Machine-learning estimates, not calculations

Formula  Method  Work of separation (WoS) [J m⁻²]
I4/mcm Cr5B3(112) grown on P-3m1 PtSe2(0001)  ML-predicted r²SCAN+rVV10  2.43